Surrogate-model predictions

4H-carborundum, manganese substitutional on carbon paired with an aluminum substitutional on carbon by ML-DFT-HSE06 -> binding energy (positive if they attract) (Al_C(-1) + Mn_C(-1) → Al_C–Mn_C(-2)) -0.19 eV
monoclinic ZrO2 in P21/c, Ga on Zr's site next to interstitial C by ML-estimated DFT-HSE06 -> binding energy (positive if they attract) (Ga_Zr(-1) + C_i(+4) → Ga_Zr–C_i(+3)) 2.11 eV
GaAs (gallium monoarsenide), silicon substitutional on arsenic paired with a scandium substitutional on gallium by ML-predicted DFT-HSE06 -> binding energy (positive if they attract) (between neutral defects) 0.04 eV
m-hafnium(IV) oxide, yttrium substitutional on hafnium paired with a sulfur substitutional on oxygen by estimated DFT-HSE06 -> binding energy (positive if they attract) (S_O(+4) + Y_Hf(-1) → S_O–Y_Hf(+3)) 1.22 eV